Approximate values from a learned model for possibly hypothetical materials (not first-principles results).

At the ML-r2SCAN+U level, V$_{2}$PO$_{4}$F (I4$_{1}$/amd) shows a CBM effective mass of 2.6 m0.
According to ML-r2SCAN, a crystalline MoTaN$_{2}$ electrode on Al$_{2}$O$_{3}$ (remark: a learned potential made the glass) has a work of adhesion W$_{ad}$ for rigid separation of 1.2 J/m².